Estimates from a network trained on simulations for possibly hypothetical materials:

When Nd$_4$CNCl$_3$ (Pca2$_1$, no. 29) is calculated with ML-r2SCAN, the resistivity ρ at 300 K is 87 μΩ-cm.